Surrogate-model predictions

| formula | functional | remark | work of separation W$_{sep}$ [J m⁻²] |
|---|---|---|---|
| P21/m HfS3(001) on P21/c TaON(100) | surrogate r²SCAN+rVV10 | - | 0.35 |
| rhombohedral cesium dichloroiodide (10$\bar{1}$1) with an orthorhombic zinc orthostannate (010) [spinel (110)] overlayer | surrogate r²SCAN+rVV10 | - | 1 |
| cubic Ba$_3$SnO(111) with a fcc cobalt(111) overlayer | surrogate r²SCAN+rVV10 | - | 2.15 |
| cubic iron rhodium (100) with an orthorhombic chromium monoboride (010) overlayer | surrogate r²SCAN+rVV10 | - | 6.83 |
| rhombohedral cesium oxide (0001) with a tetragonal manganese dioxide (100) overlayer | surrogate r²SCAN+rVV10 | - | 0.73 |
| indium oxide (11$\bar{2}$0) (corundum structure) covered by bismuth(0001) | surrogate r²SCAN+rVV10 | this method failed a lab check: a work of adhesion's change between two substrates | 0.52 |
| scandium disilicate (110) (thortveitite structure) covered by titanium aluminide (101) | surrogate r²SCAN+rVV10 | this method failed a lab check: a work of adhesion's change between two substrates | 1.31 |
| trigonal platinum diselenide (0001) with an orthorhombic scandium digermanide (010) overlayer | surrogate r²SCAN+rVV10 | - | 1.42 |
| Pmmn Cu3Al(100) on R-3m NaScO2(0001) | surrogate r²SCAN+rVV10 | this method failed a lab check: work of separation | 0.6 |
| monoclinic zinc pyrovanadate (110) with a hexagonal carbon(0001) overlayer | surrogate r²SCAN+rVV10 | this method failed a lab check: work of separation | 0.28 |
| Pm-3m YPt3(100) on P21/m ZrTe3(001) | surrogate r²SCAN+rVV10 | - | 1.67 |
| Sr-terminated strontium hafnate (010) (orthorhombic perovskite structure) covered by barium(110) | surrogate r²SCAN+rVV10 | this method failed a lab check: a work of adhesion's change between two substrates | 0.81 |
| tin selenide (100) [Pnma] with a tetragonal niobium phosphide (103) overlayer | surrogate r²SCAN+rVV10 | this method failed a lab check: work of separation | 0.65 |
| calcium oxide (001) (rock salt structure) covered by copper(001) | surrogate r²SCAN+rVV10 | this method failed a lab check: a work of adhesion's change between two substrates | 0.89 |
| fcc rhodium(100) with a monoclinic Nb$_6$C$_5$(110) overlayer | surrogate r²SCAN+rVV10 | - | 4.36 |
| Fd-3m LuRh2(110) on Pnma Rb2ZnCl4(010) | surrogate r²SCAN+rVV10 | this method failed a lab check: work of separation | 0.82 |
| monoclinic hafnium tritelluride (001) with a tetragonal dinickel boride (101) overlayer | surrogate r²SCAN+rVV10 | - | 1.48 |
| Pnnm PtGe2(101) on Fm-3m ErAs(100) | surrogate r²SCAN+rVV10 | - | 1.45 |
| trigonal tantalum hemicarbide (0001) with a hexagonal scandium diboride (10$\bar{1}$1) overlayer | surrogate r²SCAN+rVV10 | - | 4.29 |
| trigonal SrMg$_2$As$_2$(10$\bar{1}$1) with an orthorhombic InGaN$_2$(110) [wurtzite (10-10)] overlayer | surrogate r²SCAN+rVV10 | - | 1.29 |
| orthorhombic calcium orthostannate (010) with a tetragonal tungsten disilicide (001) overlayer | surrogate r²SCAN+rVV10 | this method failed a lab check: work of separation | 2.67 |
| barium tungstate (101) (scheelite structure) covered by titanium(0001) | surrogate r²SCAN+rVV10 | this method failed a lab check: a work of adhesion's change between two substrates | 1 |
| fcc nickel(100) with a hcp osmium(10$\bar{1}$1) overlayer | surrogate r²SCAN+rVV10 | - | 5.22 |
| R-3m Y2C(0001) on I-42m Zr3GeO8(101) | surrogate r²SCAN+rVV10 | this method failed a lab check: work of separation | 2.41 |